Machine-learning estimates, not calculations

At the estimated r²SCAN+rVV10 level, R-3m NaHF2(01-12) on Fm-3m NaF(100) shows a work of separation of 0.41 J/m².
According to estimated r²SCAN+rVV10, R-3m NaErS2(0001) on P41212 TeO2(110) has a work of separation of 1.03 J/m².
According to estimated r²SCAN+rVV10, Ce(001) on Li2O(111) (antifluorite structure) (remark: this method failed a lab check: a work of adhesion's change between two substrates) has a work of separation of 0.7 J/m².
According to estimated r²SCAN+rVV10, Pmmn Ag3Sn(001) on I-43m Pd16S7(110) has a work of separation of 2.28 J/m².
At the estimated r²SCAN+rVV10 level, I41/amd Mo2N(001) on I-4 ZnGa2Te4(100) (remark: this method failed a lab check: work of separation) shows a work of separation of 1.58 J/m².
According to estimated r²SCAN+rVV10, a NaHoS<sub>2</sub>(10-14)/BaSnO<sub>3</sub>(110) stack has a work of separation of 0.9 J/m².
At the estimated r²SCAN+rVV10 level, P63/mmc Zr(0001) on Pm-3m ScAl3(110) shows a work of separation of 3.35 J/m².
According to estimated r²SCAN+rVV10, a TaGe<sub>2</sub>(0001)/TiTc(100) stack has a work of separation of 4.6 J/m².
According to estimated r²SCAN+rVV10, a MoB<sub>2</sub>(01-12)/δ-NbN(100) stack has a work of separation of 2.92 J/m².
According to estimated r²SCAN+rVV10, an Au(100)/Ni<sub>3</sub>Se<sub>2</sub>(01-12) stack has a work of separation of 1.02 J/m².
According to estimated r²SCAN+rVV10, Fd-3m YRh2(100) on F-43m BN(100) (remark: this method failed a lab check: work of separation) has a work of separation of 3.32 J/m².
According to estimated r²SCAN+rVV10, P63/mcm Ti5Si3(0001) on P63/mmc BN(0001) (remark: this method failed a lab check: work of separation) has a work of separation of 0.78 J/m².
At the estimated r²SCAN+rVV10 level, Pm-3m RuAl(110) on R3c Ag3AsS3(11-20) (remark: this method failed a lab check: work of separation) shows a work of separation of 1.9 J/m².
According to estimated r²SCAN+rVV10, a HfRu(110)/Nb<sub>6</sub>C<sub>5</sub>(021) stack has a work of separation of 3.95 J/m².
At the estimated r²SCAN+rVV10 level, a TiSe<sub>2</sub>(0001)/Ta<sub>2</sub>GaC(0001) stack shows a work of separation of 2.32 J/m².
At the estimated r²SCAN+rVV10 level, Ir(001) on an O-terminated PtCoO<sub>2</sub>(0001) substrate (remark: this method has passed no lab check, and failed one on pairs that react) shows a work of separation of 2.85 J/m².